tetragonal rubidium tellurate (No. 139) is characterized by a room-temperature ML-estimated lattice parameter a of 4.603 Å.
cubic V0.8Mo0.2 (No. 229) is characterized by a room-temperature ML-estimated lattice parameter a of 5.205 Å.
rhombohedral Cd2 H1 P1 (No. 166) is characterized by a room-temperature ML-estimated lattice parameter a of 6.46 Å.
tetragonal B2 Fe4 P1 Zn1 (No. 140) is characterized by a room-temperature ML-estimated lattice parameter a of 5.512 Å.